Rough figures, taken from calculations and perturbed at random

We ran approximate hybrid DFT (HSE06) on a vacant Hf site adjacent to a F-on-O substitution in ferroelectric orthorhombic HfO2 (remark: F_O–v_Hf can rearrange into a lower defect) and found that its transition level above valence band (-1/-3) is 1.69 eV.
When a vacant Si site adjacent to an As-on-Si substitution in 4H-SiC is calculated with approximate hybrid DFT (HSE06) (remark: As_Si–v_Si(0) can rearrange into a lower defect; As_Si–v_Si can rearrange into a lower defect; v_Si can rearrange into a lower defect), the binding energy (positive if they attract) (between neutral defects) is 2.58 eV.